# Learned estimates of DFT results

crystal & space group & system & theory & ionization energy [eV] \\
\hline
(10$\bar{1}$2) Ga1 S1 surface & P6$_3$/mmc & from the bulk band edges & ML-DFT-HSE06 & 6.0 \\